# Machine-learning estimates for materials that may not exist (not calculations)

[ML-r2SCAN meta-GGA] Ba2Ag3SnTe3S in P3m1, No. 156: interband ε2 (1.25 eV) = 2.87
[ML-r2SCAN meta-GGA] LaFe3Zn2 in P6/mmm, No. 191: resistivity times mean free path along worst axis = 21.8 ×10⁻¹⁶ Ω m²
[ML-r²SCAN shifted to the HSE06 gap] Cs4Ru2H7P4O18 in P2_1/c, No. 14: refractive index at long wavelengths = 1.68
[ML-r²SCAN+rVV10] Ba2RuRhGe2 in P-4m2, No. 115: interband ε2 (1.5 eV) = 16.3
[ML-r2SCAN meta-GGA] NdNiAl4 in Cmcm, No. 63: permittivity at 633 nm (ε1) = 0.6
[ML-r²SCAN+rVV10 shifted to the HSE06 gap] Th(CO3)(OH)2 in P21: direct absorption at 589 nm = 0.0 per μm
[ML-r2SCAN meta-GGA] Ba2Mg7F18 in P-1: distance to the next conduction band = 1.22 eV
[ML-r2SCAN meta-GGA] PtGaSe in P2_1, No. 4: longitudinal sound speed = 4.34 km/s